Surrogate-model predictions

Calculations on Pnma Ni2Ge(001) on Fm-3m KF(100) with surrogate r2SCAN+rVV10 (remark: this method failed a lab check: work of separation) yield a work of separation of 0.62 J/m².